Compound	Symmetry	Theory	Result
CdTi2O5	Aem2	ML-r2SCAN and HSE06	electronic dielectric constant 4.5
KYS2	R-3m	ML-r2SCAN	electronic dielectric constant 4.5
BaAc2Ga2O7	R32	ML-r2SCAN	electronic dielectric constant 3.8
monoclinic LiCe$_2$CuO$_2$Te$_2$	P2/m	ML-r2SCAN	optical dielectric constant calculated with r2SCAN 7.5
NbLiO$_{3}$	R-3, #148	ML-HSE06, on the structure from r2SCAN	electronic contribution to the relative permittivity at the HSE06 level 3.9
H$_{10}$C$_{12}$SN$_{6}$	P2$_{1}$/c, #14	ML-r2SCAN	electronic dielectric constant 3.1
BaInAlTe4	P4/nbm	ML-r2SCAN and r2SCAN+rVV10	electronic dielectric constant 6.8
MgLaCrTiO6	Cm	ML-HSE06, on the structure from r2SCAN	electronic dielectric constant 4.8